LaGe on O-terminated diamond(001)
functional: ML-r²SCAN with HSE06 band edges
remark: this method failed a lab check
n-type Schottky barrier: 3.8 eV

Al2Si2TeS5 [I-42d]
functional: ML-hybrid DFT (HSE06)
electronic part of the relative permittivity (ε_el): 5.1

a-GeSbTeSe (atomic ratio Ge:Sb:Te:Se = 25:24:47:4)
functional: ML-r²SCAN+rVV10
remark: a learned potential made the glass
tensile modulus: 24 GPa

monoclinic V₂SrTeO₈ [C2/m, #12]
functional: ML-hybrid DFT (HSE06)
estimated E_g: 2.7 eV

orthorhombic Ga₃SrY₄ [Pmm2, #25]
functional: ML-DFT (r2SCAN)
free-carrier plasma frequency: 2.1 eV

(1 3 1) orthorhombic AlPtNb surface [Cmcm, #63]
functional: ML-DFT (r2SCAN)
surface formation energy: 2.2 J m-2

NiAg3Cu6 [Pnnm]
functional: ML-DFT (r2SCAN)
free-carrier plasma frequency: 6.2 eV

triclinic FeMnNaBr₈ [P1̄, #2]
functional: ML-r²SCAN+rVV10
shear modulus μ: 8 GPa

Cmcm scandium monogermanide (010) deposited on I4̄2d magnesium germanium arsenide (001)
functional: ML-r²SCAN+rVV10 with HSE06 band edges
remark: this method failed a lab check
n-type Schottky barrier: 0.9 eV

a-Sr₀.₈Al₀.₂O₁.₁–gallium phosphide interface
functional: ML-r²SCAN with hybrid band edges
remark: a learned potential made the glass; this method failed a lab check
conduction band offset E_c(insulator) − E_c(semiconductor): 1.0 eV

orthorhombic Y₂BaO₄ [Cmcm, #63], F_{O} defect
functional: ML-hybrid DFT (HSE06)
remark: further charges may be stable
charge-state transition level (0/+1) referenced to the VBM: 4.5 eV

monoclinic AlLuCs₂Se₄ [C2, #5]
functional: ML-DFT (r2SCAN)
shear modulus μ: 10 GPa

Bi2CoGaO6 [R3]
functional: ML-DFT (r2SCAN)
shear modulus μ: 58 GPa

Rb2PtSe3 [R3m], (11-20) surface, from the bulk band edges
functional: ML-hybrid DFT (HSE06)
E_vac − E_VBM: 4.3 eV

a-La–Si–O–N (21.4 at.% La, 16.8 at.% Si, 54.4 at.% O and 7.4 at.% N)
functional: ML-hybrid DFT (HSE06)
remark: a learned potential made the glass
estimated band gap (tail states included): 4.7 eV

Cu2GeSnTe4 [I-42m]
functional: ML-r²SCAN+rVV10
shear modulus μ: 17 GPa